Surrogate-model predictions

We ran ML-estimated r2SCAN on W migration by the vacancy mechanism in SiC (space group P63mc) (4H, on Si's site, paired with a vacancy of Si, charge 0) and found that its migration barrier is 5.04 eV. We ran ML-HSE06 on K on Hf's site next to Y on Hf's site in HfO2 (space group Pca21) (remark: shallow levels aren't counted) and found that its transition level ε(+1/0) measured down from the CBM is 5.39 eV. When migration of the Ag_Al–V_Al pair in Al2O3 (space group C2/m) (θ-phase, 5- charge state) is calculated with ML-estimated r2SCAN, the migration barrier is 2.38 eV. When C on B's site next to In on B's site in cubic BAs (space group F-43m) is calculated with ML-predicted HSE06 (remark: shallow levels aren't counted), the transition level ε(0/-1) measured down from the CBM is 0.24 eV. When a nearest-neighbor V_Si–Mg_Si pair in diamond cubic Si (space group Fd-3m) is calculated with ML-estimated HSE06 (remark: shallow levels aren't counted), the transition level ε(-1/-2) measured from the VBM is 0.93 eV. When a nearest-neighbor Cr_i–Mg_Sr pair in tetragonal TiSrO3 is calculated with estimated HSE06, the complex binding energy (Fermi level at the conduction band minimum, positive means attraction) is 0.35 eV. We ran ML-HSE06 on a nearest-neighbor I_O–F_O pair in monoclinic ZrO2 and found that its complex binding energy (F_O^0 + I_O^-1 ⇌ (F_O-I_O)^-1, positive means attraction) is 0.61 eV. When a nearest-neighbor Cl_i–As_La pair in hexagonal La2O3 (space group P-3m1) is calculated with surrogate HSE06 (remark: shallow levels aren't counted), the transition level ε(-1/-3) measured from the VBM is 3.95 eV.